Predictions of a model fitted to DFT for materials that may not exist:

When the Ga<sub>0.4375</sub>In<sub>0.5625</sub>As/Al<sub>0.25</sub>Ga<sub>0.75</sub>As<sub>0.1875</sub>P<sub>0.8125</sub> interface (substrate: GaAs<sub>0.1875</sub>P<sub>0.8125</sub>(001)) is calculated with ML-HSE06 with spin–orbit coupling (remark: this method failed a lab check), the barrier height for electrons going from In<sub>0.5625</sub>Ga<sub>0.4375</sub>As to Al<sub>0.25</sub>Ga<sub>0.75</sub>As<sub>0.1875</sub>P<sub>0.8125</sub> is 0.50 eV.
When Li2MnRuO6 (space group C2) is calculated with ML-r²SCAN+U, the effective mass of electrons is 4.0 m_e.
We ran ML-DFT (r2SCAN) on C<sub>5</sub>H<sub>6</sub>N<sub>2</sub> (space group P2<sub>1</sub>2<sub>1</sub>2<sub>1</sub>, #19) and found that its ε(0) is 3.62.
We ran ML-DFT (r2SCAN) on ZnRh<sub>3</sub>Cr<sub>2</sub> (space group P4/mmm, #123) and found that its modulus of rigidity is 89 GPa.
We ran ML-DFT (r2SCAN) on the largely disordered GaOs–a-HfO<sub>2</sub> interface, with 2 interfacial O atoms per nm² (remark: a learned potential made the glass; this method failed a lab check) and found that its EWF is 4.54 eV.
We ran ML-r²SCAN+rVV10 on R-3m Ba2PCl(10-14) on C2/c SrAl4O7(100) (remark: this method failed a lab check) and found that its W<sub>sep</sub> is 1.00 J m⁻².
We ran ML-r²SCAN+rVV10 on two-layer CuSe<sub>2</sub>Cl (remark: this method failed a lab check) and found that its work of separation W<sub>sep</sub> is 0.284 J m⁻².
We ran ML-r²SCAN+rVV10 with HSE06 band edges on monolayer PtTe2 on Sc(0001) (remark: this method failed a lab check) and found that its electron injection barrier is 1.00 eV.
We ran ML-DFT (r2SCAN) on MgMnCa<sub>2</sub>Si<sub>2</sub> (space group P-3m1, #164) and found that its E<sub>form</sub> is -0.38 eV/atom.
When W2MoSi (space group I4/m) is calculated with ML-DFT (r2SCAN), the predicted E<sub>gap</sub> is 0.00 eV.
When Sr4HfP4 (space group P-43n) is calculated with ML-DFT (r2SCAN), the r2SCAN-calculated ε<sub>inf</sub> is 6.93.
We ran ML-DFT (r2SCAN) on TaRu4Zn3 (space group Im-3m) and found that its bulk elastic modulus is 226 GPa.